# Predictions of a model fitted to DFT for possibly hypothetical materials

| compound | symmetry | method | isotropic average of the lattice thermal conductivity tensor at 300 K without isotopic disorder (phonon Boltzmann equation, r2SCAN meta-GGA) [W/m-K] |
|---|---|---|---|
| SrGaSiO3N | P-421m | ML-r2SCAN | 4 |